A fitted model's guesses.

At the ML-r2SCAN level, the interface between YCu$_2$ and GaAs (110) shows an interface energy E$_{int}$ of -0.8 J/m².